Q: What does ML-HSE06 + spin-orbit coupling give for Zn₀.₈₁₂₅Mg₀.₁₈₇₅Se/CdS₀.₆₂₅Se₀.₃₇₅ on InP(001) (remark: this method failed a lab check)?
A: The hole barrier from Zn₀.₈₁₂₅Mg₀.₁₈₇₅Se into CdS₀.₆₂₅Se₀.₃₇₅ is 0.23 eV.

Q: What does ML-HSE06 + spin-orbit coupling give for In₀.₆₂₅Al₀.₃₇₅Sb/In₀.₂₅Al₀.₄₃₇₅Ga₀.₃₁₂₅Sb on Al₀.₁₈₇₅Ga₀.₈₁₂₅Sb(001) (remark: this method failed a lab check)?
A: The hole barrier from In₀.₆₂₅Al₀.₃₇₅Sb into In₀.₂₅Al₀.₄₃₇₅Ga₀.₃₁₂₅Sb is 0.13 eV.